Machine-learning estimates for real and hypothetical materials (not simulated directly).

ML-r2SCAN+rVV10 with HSE06 band edges run on Cmcm ZrSi2(010) on top of I-42m Cu2WS4(001) (remark: this method failed a lab check) finished: φBn = 0.60 eV